formula  symmetry  system  theory  isotopically pure κ_ph [W/m-K]
Ag2As3P4RhSe13  Cm  at 300 K  ML-r2SCAN  0.6
orthorhombic SrCa2MoN4  Pmn2_1  at a temperature of 300 K  ML-r2SCAN  7